## LiCuTa₂O₆ (space group R3)
ML-HSE results
estimated band-gap energy: 2.79 eV